Crystal; Space group; System; Theory; Remark; VBM depth below vacuum [eV]
Na3NbO4; P2/c; (100) surface, from the bulk band edges; ML-DFT-r2SCAN; -; 4.5
Hf2ON2; P1, No. 1; (100)-oriented surface, from the bulk band edges; ML-r²SCAN+U; -; 5.8
C4H14MgP8O6; P-1, No. 2; (121)-oriented surface, from the bulk band edges; ML-DFT-HSE06; -; 7.1
Rb3NaU2O8; Cmce, No. 64; (010)-oriented surface, from the bulk band edges; ML-r²SCAN+rVV10; -; 3.9
BiAgO2; P2_1/m, No. 11; (11-2)-oriented surface, from the bulk band edges; ML-r²SCAN+rVV10; -; 5.1
metaarsenous acid; Pna2_1, No. 33; (210)-oriented surface, from the bulk band edges; ML-r²SCAN+U; -; 6.6
KPrMo2O8; P4/nnc, No. 126; (100)-oriented surface, from the bulk band edges; ML-DFT-r2SCAN; 4f levels left out; 7.7
ZnF2; Fm-3m; (111) surface, from the bulk band edges; ML-DFT-HSE06; -; 10.1
Pr2MgPtO6; P21/c; (010) surface, from the bulk band edges; ML-DFT-r2SCAN; 4f levels left out; 5.7
Tl2ZrTa2WO11; P-1, No. 2; (010)-oriented surface, from the bulk band edges; ML-DFT-r2SCAN; -; 6.2
delta-aluminium oxyhydroxide; Pmn2_1, No. 31; (110)-oriented surface, from the bulk band edges; ML-DFT-HSE06; -; 7.6
Ba2MgIn2P4; C2/m; (001) surface, from the bulk band edges; ML-DFT-HSE06; -; 2.9